Estimated by a model fitted to DFT

[surrogate r2SCAN] YF3 in Pnma, Pd migration by the interstitial mechanism, orthorhombic, charge +3: migration barrier = 2 eV
[ML-predicted HSE06] TiO2 in P42/mnm, Co migration by the interstitial mechanism, rutile, charge +1: migration barrier = 0.88 eV
[ML-predicted r2SCAN] rhombohedral LaAlO₃, tungsten interstitial migration, 6+ charge state: migration barrier = 3.69 eV
[ML-r2SCAN] rock salt zirconium nitride in No. 225, diffusion of nitrogen-site silver via nitrogen vacancies: migration barrier = 3.71 eV
[surrogate r2SCAN] rhombohedral YOF, ruthenium interstitial migration, 1+ charge state: migration barrier = 2.25 eV
[ML-r2SCAN] C54 TiSi₂, V_Si-mediated Ni_Si diffusion: migration barrier = 1.15 eV
[ML-predicted r2SCAN] ordered ferroelectric Hf₀.₅Zr₀.₅O₂, iron interstitial migration, 2+ charge state: migration barrier = 2.59 eV
[ML-predicted r2SCAN] rutile SnO₂, bromine interstitial migration, 1+ charge state: migration barrier = 0.52 eV